Surrogate-model predictions

estimated r²SCAN+rVV10 gives Pnma TiSi(001) on Fddd TiSi2(010) a work of separation of 2.48 J/m².
estimated r²SCAN+rVV10 gives the Li(110)–TaN-terminated TaN(11−21) (ε-TaN structure) interface (remark: this method has passed no lab check, and failed one on pairs that react) a work of separation of 2.18 J/m².
estimated r²SCAN+rVV10 predicts that Fm-3m Ac(111) on P-3m1 ZrSe2(0001) (remark: this method failed a lab check: work of separation) has a work of separation of 1.69 J/m².
estimated r²SCAN+rVV10 gives hexagonal Sr(10-11) covered by cubic FeRh(110) a work of separation of 2.06 J/m².
estimated r²SCAN+rVV10 predicts that hexagonal ThIr5(10-10) covered by tetragonal TiGa3(001) has a work of separation of 4.33 J/m².
estimated r²SCAN+rVV10 predicts that cubic Pd3Sn(111) covered by hexagonal MoP(0001) has a work of separation of 3.9 J/m².
estimated r²SCAN+rVV10 gives rhombohedral LaCuO2(11-20) covered by cubic Au(111) (remark: this method failed a lab check: work of separation) a work of separation of 1 J/m².
estimated r²SCAN+rVV10 predicts that P63/mcm Zr5Ge3(10-10) on P63/mmc Zr(0001) has a work of separation of 3.58 J/m².